Estimates for ideal, clean interfaces

Within estimated r2SCAN+rVV10, a film of P42/mnm CrO2(110) on I-42d CdGeAs2(110) (remark: this method failed a lab check: work of separation) is found to have a work of interfacial separation of 0.88 J/m^2.
a film of F-43m YPtSb(110) on Fm-3m Li2Te(110) was studied in estimated r2SCAN+rVV10, where its work of interfacial separation equals 1.03 J/m^2.